Values estimated by a neural network for possibly hypothetical materials.

According to ML-r2SCAN, lead in titanium at 500 K has a segregation free energy at grain boundaries (ΔF_seg) of -0.4 eV.

According to ML-r2SCAN, iodine in platinum at 550 K has a segregation free energy at grain boundaries (ΔF_seg) of -1.0 eV.